Rough figures, taken from calculations and perturbed at random

## beta-Ga2O3, F_O-In_Ga complex
approximate HSE06 results
binding energy when E_F lies at the host's own trapped hole's level: -0.26 eV

## wurtzite ZnO, Cl_O substitutional defect directly beside Mg at a site normally held by Zn
approximate HSE06 results
binding energy (positive if they attract) (between neutral defects): -0.03 eV

## baddeleyite-type HfO2, nearest-neighbour configuration of an empty O lattice site and Ca at a site normally held by Hf
approximate HSE06 results
remark: the host may rearrange around Ca_Hf–v_O(+2); a lower state of Ca_Hf–v_O(+2) may be missing
+2/0 level relative to the VBM: 1.13 eV

## 3C-SiC, complex of a vacant silicon site and interstitial hydrogen
approximate HSE06 results
remark: v_Si–H_i can rearrange into a lower defect
E_C − ε(0/-1): 0.44 eV

## hexagonal BN, extra, interstitial H atom beside a Be atom occupying a B site
approximate HSE06 results
charge-conserving binding energy for Be_B(-1) + H_i(+1) → Be_B–H_i(0): 1.56 eV

## low quartz (SiO2), complex of a N_O substitution and S at an O site
approximate HSE06 results
remark: the host may rearrange around N_O–S_O(+3); N_O–S_O(+3) may not be converged; the host may rearrange around N_O–S_O(+2)
thermodynamic +3/+2 level above the valence band: -0.1 eV

## SiGe, ordered as zinc blende (the real alloy is random), nearest-neighbor pair of interstitial oxygen and antimony substituting for silicon
approximate HSE06 results
fixed-charge binding energy for Sb_Si(+1) + O_i(0) → Sb_Si–O_i(+1): 0.36 eV

## rhombohedral LaAlO3, vacancy on the O sublattice directly beside Hf on the Al sublattice
approximate HSE06 results
binding energy (Fermi level at the conduction band's bottom): 0.56 eV

## corundum (Al2O3), complex of a Ga atom occupying an Al site and substitutional Mg on the Al sublattice
approximate HSE06 results
E_B (neutral): 0.29 eV

## wurtzite GaN, Ge on Ga's site next to Mn on Ga's site
approximate HSE06 results
association energy for Ge_Ga(+1) + Mn_Ga(0) → Ge_Ga–Mn_Ga(+1): 0.09 eV

## zinc-blende GaAs, O on As's site next to Zn on Ga's site
approximate HSE06 results
neutral binding energy: 1.61 eV

## Hf0.5Zr0.5O2 in hafnia's polar orthorhombic form, with Hf and Zr in alternate (001) planes, La in place of one Hf atom next to Sc in place of one Hf atom
approximate HSE06 results
remark: the host may rearrange around La_Hf–Sc_Hf(0)
location of ε(0/-2) above the valence band edge: 1.57 eV